Machine-learning estimates, not calculations

compound; space group; system; method; binding energy (positive if bound) for neutral defects [eV]
4H-CSi; #186; S_C-Sb_C associate; ML-predicted HSE06; 0.07